compound & space group & theory & result \\
\hline
K2AcF5 & Cmcm & ML-r2SCAN & estimated direct band gap 6.67 eV \\
tetragonal Fe1 Mn1 Si2 Tb2 & P-4m2, no. 115 & ML-r2SCAN & λ × ρ_0 35.6 ×10⁻¹⁶ Ω m² \\